These calculated values have been blurred a little, so none is exact.

Method: approximate DFT-r2SCAN; property: transition level ε(−/2−) measured from the VBM; structure: the vacancy–magnesium complex (Va(O)–Mg(Si)) in α-quartz silicon dioxide (No. 154); value: about 4.98 eV.
Approximate DFT-HSE06 predicts the interfacial segregation energy relative to bulk Si₀.₅Ge₀.₅ for Se in place of Ge or Si at the interface of Si0.5Ge0.5 on Ge(001) (1.55×10¹⁴ per cm²) (remark: the alloy is an ordered stand-in) to be about 0.0 eV.
For reference, the approximate r2SCAN+rVV10 with HSE06 band edges Ec(top layer) - Ec(bottom layer) for a GaS/In2Se3-oct heterobilayer is 2.04 eV.
As for the indium–carbon complex (In(Si)–C(Si)) in silicon-I, the binding energy Eb for neutral pair from neutral constituents (> 0 is attractive) with approximate DFT-HSE06 comes out at 1.0 eV.
This section concerns the H interstitial at the interface between the Ge layer and the underlying Si₀.₂₅Ge₀.₇₅(001) (impurity sheet density 1.59×10¹⁴ cm⁻²) (remark: the alloy is an ordered stand-in), whose interfacial segregation energy relative to bulk Si₀.₂₅Ge₀.₇₅ in approximate DFT-HSE06 is 0.1 eV.
With the approximate HSE06 with spin–orbit coupling functional, the Ev(first layer) - Ev(second layer) for MgS₁₋ₓTeₓ (x = 0.5625)/HgₓZn₁₋ₓTe (x = 0.0625), (110) orientation, at the in-plane lattice constant of ZnTe works out to -0.87 eV.
Note that the approximate DFT-r2SCAN impurity energy on the Ga sublattice in the first atomic plane of Al₀.₅Ga₀.₅As, referenced to the principal interfacial site for a substitutional In impurity (Al or Ga site) at the Al₀.₅Ga₀.₅As/GaAs(001) interface (impurity sheet density 1.56×10¹⁴ cm⁻²) is about -0.06 eV.
Method: approximate r2SCAN (VASP, relaxed); property: impurity segregation energy from the bulk; structure: carbon replacing silicon at site 3 (surrounded by 2 Y and 3 Si) in atomic plane 1 of sample 2 of an amorphous Y₀.₃₃Si₀.₆₇ contact on silicon; value: about -0.29 eV.
We consider the BeAl₂O₄(100) [Pnma]/AlInN₂(110) [Pmc2₁] [wurtzite (10-10)] heterojunction, for which the approximate r2SCAN+rVV10 with HSE06 band edges Ev(film) - Ev(substrate) is about -1.9 eV.
The approximate HSE06 with spin–orbit coupling number for the impurity segregation energy from the bulk of Ga for Si in plane 3 (site 1, with 4 Si as neighbours) at a contact of amorphous Ti0.50Si0.50 on Si, sample 17 is -0.57 eV.
The short answer is that the approximate DFT-HSE06 migration energy barrier along the [0 0 1] direction for vacancy-mediated nitrogen diffusion on the oxygen sublattice in α-quartz silicon dioxide (No. 154, -1 charge state) (remark: At the highest saddle the closed shell isn't the lowest electronic state) is about 5.40 eV.
Approximate DFT-HSE06 predicts the transition level ε(0/−) measured from the VBM for Si on Hf's site next to a vacancy of Zr in HfZrO4 (Pc, an ordered alloy) (remark: Si_Hf–v_Zr(0) can rearrange into a lower defect; the host may rearrange around Si_Hf–v_Zr(0); the host may rearrange around Si_Hf–v_Zr(-1); Si_Hf–v_Zr can rearrange into a lower defect) to be 1.2 eV.
The value we adopt for the approximate HSE06 with spin–orbit coupling Ev(first layer) - Ev(second layer) of Zn₀.₆₈₇₅Cd₀.₃₁₂₅S₀.₈₁₂₅Se₀.₁₈₇₅/HgₓMg₁₋ₓS (x = 0.3125), (110) orientation, at the in-plane lattice constant of ZnSe is 0.08 eV.
Entry for a WSeS/MoTe₂ heterobilayer: approximate r2SCAN+rVV10 with HSE06 band edges Ec(top layer) - Ec(bottom layer) = 0.0 eV.
Approximate DFT-r2SCAN | gallium occupying Ge or Si lattice sites at the interface of Si₀.₇₅Ge₀.₂₅ on (110)-oriented silicon (impurity sheet density 1.19×10¹⁴ cm⁻²) (remark: the alloy is an ordered stand-in) | interfacial segregation energy relative to bulk Si₀.₇₅Ge₀.₂₅ | 0.0 eV
Note that the approximate DFT-HSE06 migration barrier for 3D diffusion for cobalt diffusing interstitially in diamond-cubic carbon (No. 227, neutral, unpaired electrons: 1) is about 0.6 eV.
The approximate DFT-HSE06 result for the binding energy Eb for C(O)⁴⁺ + La(Hf)⁻ → (C(O)-La(Hf))³⁺ (> 0 is attractive) of C on O's site next to La on Hf's site in monoclinic HfO2 (P21/c) is about 1.95 eV.
